Values estimated by a neural network for possibly hypothetical materials:

According to ML-r²SCAN+rVV10, P6/mmm YSi2(11-20) on I-42d CuGaS2(110), fit 2 (remark: this method failed a lab check) has a work of separation of 0.94 J/m².
At the ML-r²SCAN+rVV10 level, hexagonal MoTe₂(0001) covered by Al₆Ge₅(112̄0), fit 2 (remark: this method failed a lab check) shows a work of separation of 0.38 J/m².
According to ML-r²SCAN+rVV10, KMgF₃(100) covered by Pt₂Si(100), fit 2 (remark: this method failed a lab check) has a work of separation of 0.45 J/m².
At the ML-r²SCAN+rVV10 level, InGaSb₂(100) [zincblende (110)] covered by trigonal SiO₂(101̄0) (remark: this method failed a lab check) shows a work of separation of 1.54 J/m².
At the ML-r²SCAN+rVV10 level, Fm-3m CaSe(100) on Pnma CaH2(001), fit 2 (remark: this method failed a lab check) shows a work of separation of 0.64 J/m².
At the ML-r²SCAN+rVV10 level, P42/nmc HgI2(001) on Pnnm FeAs2(101) (remark: this method failed a lab check) shows a work of separation of 0.47 J/m².
At the ML-r²SCAN+rVV10 level, Y₂SiO₅(101̄) covered by Co₂AlSi₂(011̄1) (remark: this method failed a lab check) shows a work of separation of 1.14 J/m².
At the ML-r²SCAN+rVV10 level, Rh(111) covered by GeS(001) (remark: this method failed a lab check) shows a work of separation of 2.16 J/m².
According to ML-r²SCAN+rVV10, Bi₂S₃(100) covered by V₂Se₉(110) (remark: this method failed a lab check) has a work of separation of 0.29 J/m².
At the ML-r²SCAN+rVV10 level, Ba₃SiO₅(110) covered by MnSb(101̄0) (remark: this method failed a lab check) shows a work of separation of 0.95 J/m².
According to ML-r²SCAN+rVV10, Ge(111) covered by Cr₃C₂(100) (remark: this method failed a lab check) has a work of separation of 3.01 J/m².
According to ML-r²SCAN+rVV10, Cmce BaSiN2(010) on R-3m Bi2Te2Se(0001), fit 2 (remark: this method failed a lab check) has a work of separation of 0.42 J/m².
At the ML-r²SCAN+rVV10 level, R32 Ni3S2(01-12) on P-43m Cu3VSe4(110) (remark: this method failed a lab check) shows a work of separation of 1.01 J/m².
According to ML-r²SCAN+rVV10, ZnO(112̄0) covered by Ca(100) (remark: this method failed a lab check) has a work of separation of 2.48 J/m².
At the ML-r²SCAN+rVV10 level, KAuO₂(001) covered by cubic ZnS(110) (remark: this method failed a lab check) shows a work of separation of 0.19 J/m².
At the ML-r²SCAN+rVV10 level, Pmc21 AlInN2(010) [wurtzite (10-10)] on Pm-3m YbPd(110) (remark: this method failed a lab check) shows a work of separation of 2.38 J/m².
According to ML-r²SCAN+rVV10, SrHg(110) covered by Sn(100), fit 2 (remark: this method failed a lab check) has a work of separation of 1.28 J/m².
At the ML-r²SCAN+rVV10 level, VIr₃(100) covered by Mg₃P₂O₈(011) (remark: this method failed a lab check) shows a work of separation of 1.23 J/m².
According to ML-r²SCAN+rVV10, R-3m Y2C(10-14) on Pbam PbZrO3(001) (remark: this method failed a lab check) has a work of separation of 2.74 J/m².
At the ML-r²SCAN+rVV10 level, CuAlS₂(101) covered by PaIr₃(100) (remark: this method failed a lab check) shows a work of separation of 2.43 J/m².
According to ML-r²SCAN+rVV10, MgAl₂C₂(0001) covered by LiF(100) (remark: this method failed a lab check) has a work of separation of 0.51 J/m².
At the ML-r²SCAN+rVV10 level, SrTiO₃(100) covered by Na₃As(101̄1) (remark: this method failed a lab check) shows a work of separation of 1.21 J/m².
At the ML-r²SCAN+rVV10 level, Pmmn CuTe(001) on Pbam PbZrO3(100) (remark: this method failed a lab check) shows a work of separation of 0.28 J/m².
According to ML-r²SCAN+rVV10, BiOF(001) covered by tetragonal MoO₂(100) (remark: this method failed a lab check) has a work of separation of 0.58 J/m².
At the ML-r²SCAN+rVV10 level, tetragonal GeO₂(100) covered by CdCN₂(011̄2) (remark: this method failed a lab check) shows a work of separation of 0.58 J/m².
According to ML-r²SCAN+rVV10, YCu₅(0001) covered by hexagonal Co(0001) (remark: this method failed a lab check) has a work of separation of 3.83 J/m².
According to ML-r²SCAN+rVV10, Ge₂Sb₂Te₅(0001) covered by TaN(101̄1) (P6̄2m) (remark: this method failed a lab check) has a work of separation of 1.01 J/m².
According to ML-r²SCAN+rVV10, CaAgP(101̄0) covered by BaNbO₃(110) (remark: this method failed a lab check) has a work of separation of 1.47 J/m².
According to ML-r²SCAN+rVV10, Cu₂HgGeS₄(001) covered by 4H SiC(112̄0) (remark: this method failed a lab check) has a work of separation of 1.27 J/m².
At the ML-r²SCAN+rVV10 level, HoS(100) covered by NiSb₂(010) (remark: this method failed a lab check) shows a work of separation of 1.37 J/m².
At the ML-r²SCAN+rVV10 level, Ca₃SiO(110) covered by W₂C(010) (remark: this method failed a lab check) shows a work of separation of 2.49 J/m².
According to ML-r²SCAN+rVV10, monoclinic ZrO₂(111̄) covered by Al(100) (remark: this method failed a lab check) has a work of separation of 1.02 J/m².